Estimates for ideal, clean interfaces

ML-estimated r2SCAN+rVV10 gives cubic Ba3SnO(110) deposited on orthorhombic ZrPtGe(100) a work of separation of 1.96 J/m².

ML-estimated r2SCAN+rVV10 gives cubic TmAu(111) deposited on fcc Cu(100) a work of separation of 2.7 J/m².

ML-estimated r2SCAN+rVV10 gives hexagonal MoP(10-10) deposited on Cu3Au-type VIr3(110) a work of separation of 4.16 J/m².

ML-estimated r2SCAN+rVV10 predicts that cubic RuAl(100) deposited on tetragonal MnIr(110) has a work of separation of 5.35 J/m².

ML-estimated r2SCAN+rVV10 gives cubic Ge(110) deposited on orthorhombic CdP2(100) a work of separation of 1.15 J/m².

ML-estimated r2SCAN+rVV10 gives tetragonal ZnSiAs2(110) deposited on cubic Li2S(110) a work of separation of 1.12 J/m².

ML-estimated r2SCAN+rVV10 gives the Ni(001)–CdF2(111) interface (remark: this method failed a lab check: a work of adhesion's change between two substrates) a work of separation of 1.05 J/m².

ML-estimated r2SCAN+rVV10 predicts that the Ce(001)–LaOBr(001) interface (remark: this method failed a lab check: a work of adhesion's change between two substrates) has a work of separation of 0.74 J/m².

ML-estimated r2SCAN+rVV10 gives tetragonal Zr2Ni(110) deposited on hexagonal LaZn5(0001) a work of separation of 3.63 J/m².

ML-estimated r2SCAN+rVV10 gives CsCl-type TbMg(100) deposited on double perovskite Ca3WO6(010) (remark: this method failed a lab check: work of separation) a work of separation of 2.28 J/m².

ML-estimated r2SCAN+rVV10 gives hexagonal WC(10-10) deposited on hexagonal Ta4AlC3(0001) a work of separation of 5.9 J/m².

ML-estimated r2SCAN+rVV10 gives the Al(001)–MoN(10−10) interface (remark: this method has passed no lab check, and failed one on pairs that react) a work of separation of 2.36 J/m².

ML-estimated r2SCAN+rVV10 predicts that the Cu(111)–N-terminated Ti3AlN(111) interface (remark: this method has passed no lab check, and failed one on pairs that react) has a work of separation of 2.65 J/m².

ML-estimated r2SCAN+rVV10 predicts that Fd-3m Ti2C(110) on Im-3m Fe(100) has a work of separation of 3.93 J/m².

ML-estimated r2SCAN+rVV10 predicts that trigonal Ti2O(10-10) deposited on tetragonal SrS2(100) (remark: this method failed a lab check: work of separation) has a work of separation of 3.77 J/m².

ML-estimated r2SCAN+rVV10 predicts that Pnma SrSnO3(010) on I-4 Cu2ZnSnSe4(100) has a work of separation of 0.46 J/m².

ML-estimated r2SCAN+rVV10 gives Fm-3m Rh(110) on P3221 SiO2(10-11) (remark: this method failed a lab check: work of separation) a work of separation of 2.27 J/m².

ML-estimated r2SCAN+rVV10 predicts that orthorhombic Zn2SnO4(001) [spinel (100)] deposited on cubic InAs(100) has a work of separation of 1.48 J/m².

ML-estimated r2SCAN+rVV10 predicts that face-centered cubic Pb(100) deposited on monoclinic TaAs2(10-1) has a work of separation of 0.91 J/m².

ML-estimated r2SCAN+rVV10 predicts that 3C-Ag(110) deposited on polar orthorhombic ZrO2(110) (remark: this method failed a lab check: work of separation) has a work of separation of 0.99 J/m².

ML-estimated r2SCAN+rVV10 gives cubic Cu3Au(111) deposited on orthorhombic Sr2Ge(100) (remark: this method failed a lab check: work of separation) a work of separation of 1.45 J/m².

ML-estimated r2SCAN+rVV10 gives cubic Ta3Al2C(110) deposited on face-centered cubic Th(110) a work of separation of 3.45 J/m².

ML-estimated r2SCAN+rVV10 gives cubic Nb3Sn(110) deposited on cubic RbI(100) (remark: this method failed a lab check: work of separation) a work of separation of 0.58 J/m².

ML-estimated r2SCAN+rVV10 gives cubic SrF2(110) deposited on tetragonal AlInP2(112) [zincblende (110)] a work of separation of 1.01 J/m².

ML-estimated r2SCAN+rVV10 gives tetragonal ZrAl3(001) deposited on chalcopyrite CuAlTe2(001) (remark: this method failed a lab check: work of separation) a work of separation of 1.39 J/m².

ML-estimated r2SCAN+rVV10 predicts that cubic KMgF3(100) deposited on cubic PtP2(100) has a work of separation of 0.46 J/m².

ML-estimated r2SCAN+rVV10 gives C49 ZrSi2(021) deposited on tetragonal NbP(001) a work of separation of 3.58 J/m².

ML-estimated r2SCAN+rVV10 gives Fm-3m ScN(100) on F-43m ZnS(110) a work of separation of 0.54 J/m².

ML-estimated r2SCAN+rVV10 predicts that trigonal SrMg2Bi2(0001) deposited on trigonal MgCl2(0001) has a work of separation of 0.18 J/m².

ML-estimated r2SCAN+rVV10 predicts that cubic CdSe(110) deposited on orthorhombic NaAlF4(010) has a work of separation of 0.21 J/m².

ML-estimated r2SCAN+rVV10 predicts that Pnma NdRhO3(100) on F-43m ZnS(100) has a work of separation of 1.62 J/m².

ML-estimated r2SCAN+rVV10 gives orthorhombic AlTaO4(001) deposited on scheelite-type SrZnF4(101) a work of separation of 1.21 J/m².